Surrogate-model predictions

monoclinic ZrO2 in P21/c, N on O's site next to interstitial Li by ML-predicted HSE -> binding energy for N_O^5+ + Li_i^1+ → (N_O-Li_i)^6+ (positive if bound) -0.24 eV
2H-WSe2 in P63/mmc, K on W's site next to P on Se's site by ML-estimated HSE -> binding energy for K_W^0 + P_Se^1- → (K_W-P_Se)^1- (positive if bound) 0.63 eV
wurtzite ZnO in #186, (Ga_Zn + Hf_Zn) complex by ML-HSE -> binding energy for Ga_Zn^1+ + Hf_Zn^2+ → (Ga_Zn-Hf_Zn)^3+ (positive if bound) -0.87 eV
α-Al2O3, (Fe_Al + La_Al) complex by ML-predicted HSE -> binding energy for Fe_Al^2- + La_Al^0 → (Fe_Al-La_Al)^2- (positive if bound) 0.44 eV